Values estimated by a neural network for materials that may not exist

Formula, Symmetry, Method, Result
ordered Hf0.5Ti0.5O2, I4_1/a, ML-r2SCAN meta-GGA, ε_inf 5.4
MgBe4Te5, I-4, ML-r2SCAN meta-GGA, r2SCAN-calculated ε_inf 6.5
Be3Zn2Se4S, P-1, ML-r2SCAN meta-GGA, r2SCAN-calculated ε_inf 5.7
Pb2Ti3O8, Cm, ML-r2SCAN meta-GGA, r2SCAN-calculated ε_inf 6.1
ordered Sr2Ge0.125Sn0.875S4, P1, ML-r2SCAN meta-GGA, r2SCAN-calculated ε_inf 4.9
AgBi2NbTe2O10, P-1, ML-r2SCAN meta-GGA, r2SCAN-calculated ε_inf 5.3
K2(H3PO4)(SeO4), Pc, ML-HSE06 hybrid DFT, ε_inf 2.2
Sr2GaNbO6, Fm-3m, ML-HSE06 hybrid DFT, ε_inf 4.2
Li2Mg2BeW2O10, P-3c1, ML-r2SCAN meta-GGA, ε_inf 3.9
Cs9Na4Ag3Pt2O12, Pmn2_1, ML-r²SCAN and r²SCAN+rVV10, ε_inf 4.0
Ra2GeS4, P-31m, ML-HSE06 hybrid DFT, ε_inf 4.5
BiZr31O64, Cm, ML-HSE06 hybrid DFT, ε_inf 4.6
NbO2F (niobium dioxide fluoride), C2/c, ML-HSE06 hybrid DFT, ε_inf 4.0
LuWO4Br, I-42m, ML-r2SCAN meta-GGA, r2SCAN-calculated ε_inf 3.5
Be5CoO6, C2/m, ML-r²SCAN+U and HSE06, ε_inf 3.3
CaZn(SiO3)2, R-3, ML-r2SCAN meta-GGA, ε_inf 3.1
Na2KNbO4, Cmc2_1, ML-r2SCAN meta-GGA, ε_inf 2.6
LaMoN3, C2/c, ML-r2SCAN meta-GGA, ε_inf 6.9
Mg5CoO6, C2/m, ML-r²SCAN+U and HSE06, ε_inf 3.2
AcSc3S6, P2_1/m, ML-HSE06 hybrid DFT, ε_inf 6.6
BaSb2O6 (barium metaantimonate), P-31m, ML-HSE06 hybrid DFT, ε_inf 3.1
La2GdSbO7, Cc, ML-r2SCAN meta-GGA, r2SCAN-calculated ε_inf 4.2
KHSO4 (potassium acid sulfate), P2_1/c, ML-HSE06 hybrid DFT, ε_inf 2.1
Th2(SiN2)F6, P4/mbm, ML-r2SCAN meta-GGA, ε_inf 3.6
NaNpO2(CO3), Pmn21, ML-r2SCAN meta-GGA, r2SCAN-calculated ε_inf 3.0
YIn11N12, P6_3/m, ML-HSE06 hybrid DFT, ε_inf 6.8
Ra5Nb2O10, Cmc2_1, ML-r²SCANh, ε_inf 3.9
Cs2PbF6, P-3m1, ML-r²SCAN0, ε_inf 2.2
GeTiO4, P3121, ML-HSE06 hybrid DFT, ε_inf 2.9
MnTlSb3S4O2, P31c, ML-r²SCAN and PBEsol+U, ε_inf 8
MgPa2O6, Pbcn, ML-r2SCAN meta-GGA, r2SCAN-calculated ε_inf 4.5
Ni8Rh15ZrO32, P1, "ML-HSE06, on the structure from r²SCAN+U", ε_inf 6.6